Approximate values from a learned model:

[ML-r2SCAN with hybrid band edges] MoS2 monolayer/BO1.29N0.14 interface (remark: a learned potential made the glass; this method failed a lab check): barrier height for electrons going from the semiconductor to the insulator = 3.47 eV